Estimates for ideal, clean interfaces

We ran estimated r²SCAN+rVV10 on the PrCd (110) [Pm-3m]/CaZnF4 (001) [I41/a] interface (remark: this method failed a lab check: work of separation) and found that its work of separation is 1.31 J/m².

We ran estimated r²SCAN+rVV10 on the Fe3Al2Si4 (010) [Cmcm]/Ti (0001) [P63/mmc] interface and found that its work of separation is 4.11 J/m².

We ran estimated r²SCAN+rVV10 on Ag(001) on VC(110) (rock salt structure) (remark: this method has passed no lab check, and failed one on pairs that react) and found that its work of separation is 2.47 J/m².

We ran estimated r²SCAN+rVV10 on the Pd (100) [Fm-3m]/CaCl2 (010) [Pnnm] interface (remark: this method failed a lab check: work of separation) and found that its work of separation is 0.77 J/m².

When Ti(0001) on Y2Si2O7(111) (thortveitite structure) is calculated with estimated r²SCAN+rVV10 (remark: this method failed a lab check: a work of adhesion's change between two substrates), the work of separation is 2.25 J/m².

We ran estimated r²SCAN+rVV10 on the SrMoO4 (001) [I41/a]/NaYS2 (10-14) [R-3m] interface and found that its work of separation is 0.93 J/m².

We ran estimated r²SCAN+rVV10 on Fd-3m Gd2Ti2O7(100) on I4/mmm CaO2(001) and found that its work of separation is 0.96 J/m².

When the Be (10-10) [P63/mmc]/NaI (100) [Fm-3m] interface is calculated with estimated r²SCAN+rVV10 (remark: this method failed a lab check: work of separation), the work of separation is 0.37 J/m².

We ran estimated r²SCAN+rVV10 on the NdB6 (111) [Pm-3m]/Re (0001) [P63/mmc] interface and found that its work of separation is 3.27 J/m².

When Y (0001)/W2B (101) is calculated with estimated r²SCAN+rVV10 (remark: this method has passed no lab check, and failed one on pairs that react), the work of separation is 3.7 J/m².

When CuPd (110)/NaTaO3 (010) is calculated with estimated r²SCAN+rVV10 (remark: this method failed a lab check: a work of adhesion's change between two substrates), the work of separation is 0.73 J/m².

We ran estimated r²SCAN+rVV10 on the KMgF3 (100) [Pm-3m]/Li2O (111) [Fm-3m] interface and found that its work of separation is 0.87 J/m².

We ran estimated r²SCAN+rVV10 on the ScAl3 (110) [Pm-3m]/Th (110) [Fm-3m] interface and found that its work of separation is 2.43 J/m².

We ran estimated r²SCAN+rVV10 on the HfB2 (11-20) [P6/mmm]/Fe3Al (100) [Fm-3m] interface and found that its work of separation is 4.8 J/m².

When the YMg (100) [Pm-3m]/ScAl3 (100) [Pm-3m] interface is calculated with estimated r²SCAN+rVV10, the work of separation is 2.47 J/m².

We ran estimated r²SCAN+rVV10 on Pm-3m Ni3Si(100) on P2/c InNbO4(11-1) (remark: this method failed a lab check: work of separation) and found that its work of separation is 1.98 J/m².

We ran estimated r²SCAN+rVV10 on Fm-3m SrCl2(110) on P21/c TaON(100) and found that its work of separation is 0.92 J/m².

We ran estimated r²SCAN+rVV10 on Ir (001)/ε-TaN-type TaN (10−11) (remark: this method has passed no lab check, and failed one on pairs that react) and found that its work of separation is 4.35 J/m².

We ran estimated r²SCAN+rVV10 on I4/mcm Ta2Ni(101) on P4/mbm V3B2(100) and found that its work of separation is 5.63 J/m².

When the FeRh (100) [Pm-3m]/CaS (100) [Fm-3m] interface is calculated with estimated r²SCAN+rVV10 (remark: this method failed a lab check: work of separation), the work of separation is 1.28 J/m².

When the Nd2O2Te (103) [I4/mmm]/CuCrO2 (1-102) [R-3m] interface is calculated with estimated r²SCAN+rVV10, the work of separation is 1.08 J/m².

We ran estimated r²SCAN+rVV10 on Y (0001)/Si2N2O (110) (remark: this method failed its lab check) and found that its work of separation is 2.77 J/m².

We ran estimated r²SCAN+rVV10 on Im-3m Nb(110) on I4/mcm Ta2B(001) and found that its work of separation is 5.01 J/m².

When P-62m TaN(10-11) on Im-3m K(110) is calculated with estimated r²SCAN+rVV10, the work of separation is 1.06 J/m².